# ML estimates for possibly hypothetical materials (not simulated directly)

Ag2BeSiSe4 (I-42m)
functional: ML-r²SCAN+rVV10 shifted to the HSE06 gap
estimated onset above band gap: 0.14 eV

tetragonal Ti₄Ag₃P₂Au₃ (I4/mmm, no. 139)
functional: ML-r2SCAN
unscreened plasma energy of free electrons: 2.9 eV

cubic ZnPdTa₆ (Pm3̄, no. 200)
functional: ML-r2SCAN
absorption of a small sphere in water (400 to 700 nm): 12 μm²/μm³

K3HoO3 (Imma)
functional: ML-r2SCAN
distance to the next valence band: 0.04 eV

rhombohedral GaMg₂SbO₆ (R3, no. 146)
functional: ML-r2SCAN
hole polaron binding: 397 meV

BaMgTiGa (R3m)
functional: ML-r2SCAN
reflectance (550 nm): 51 %

monoclinic KSiAsTe (P2₁, no. 4)
functional: ML-r2SCAN
elastic constant (C66): 10 GPa

rhombohedral MgCaP₂Se₆ (R3, no. 146)
functional: ML-r²SCAN+rVV10 and r²SCAN
largest clamped film e31f: 0.08 C/m²

InCo6Ni2RuRh9 (I4/mmm)
functional: ML-r2SCAN
interband ε2 (1.25 eV): 48

triclinic AlYTe₃ (P1̄, no. 2)
functional: ML-r²SCAN+rVV10
cohesive energy with spin-orbit coupling: 4.0 eV/atom

tetragonal Ga₂Cr₂CaC (P4/mmm, no. 123)
functional: ML-r2SCAN
sunlight absorbed by an opaque piece: 49 %

rhombohedral WMg₃O₆ (R3̄, no. 148)
functional: ML-r2SCAN
ionic permittivity: 16